Estimates, from a fitted model

# ML-estimated direct gap [electron-volts]; ML-estimated band gap E_g [eV]
Cu₀.₇₅Ag₀.₀₄Li₀.₁₆InTe₂, 1.04 1.0
SrCeAsO, 1.32 1.1
GeTe₀.₈₁Se₀.₁₉, 0.30 0.62
Ba₃PN, 1.20 1.1
Y₁.₀₈Bi₀.₉₂S₃, 1.63 1.3
Zn₃TeSe₂, 2.38 2.3
Te0.3GeS0.7, 0.76 1.0
ErSI, 3.71 3.5